These calculated values have been blurred a little, so none is exact.

System: Al on Zn's site next to Na on Zn's site in zinc-blende ZnS (F-43m); functional: approximate HSE; pair binding energy (positive if bound) for neutral defects: about 3.98 eV.
Q: What is the approximate r2SCAN (VASP, relaxed, cutoff ev: 420, datasets: semicore) change in n-type Schottky barrier height for substitutional P on Si site 3 (3 Ti, 1 Ge and 2 Si neighbors) in the amorphous Ti0.50(Si,Ge)0.50 contact layer on Si0.5Ge0.5 (sample 17)? A: 0.0 eV.
For 1L-MoSeTe/1L-Mo0.5W0.5S2 (remark: this method failed a lab check: barrier for holes), the ΔEv (Mo0.5W0.5S2 relative to MoSeTe) expected from approximate r2SCAN+rVV10 with HSE06 band edges is -1.12 eV.
With exchange and correlation described by approximate HSE, the transition level ε(+/0) measured from the VBM for N on C's site next to Sc on Si's site in 4H-SiC (P63mc) (remark: at or just beyond a band edge in HSE06) is -0.05 eV.
